{"compound": "Zr2AgGeTi3", "space_group": "Cmcm", "method": "ML-r²SCAN", "interband ε2 (5 eV)": 7.77}
{"compound": "Mg2Nd3", "space_group": "R-3", "method": "ML-r²SCAN", "permittivity at 633 nm (ε2)": 18.6}
{"compound": "Ga5AuLa", "space_group": "P4/mmm", "method": "ML-r²SCAN", "lowest plasmon [eV]": 13.3}
{"compound": "CuCoGaIn", "space_group": "P321", "method": "ML-r²SCAN", "permittivity at 633 nm (ε2)": 25.7}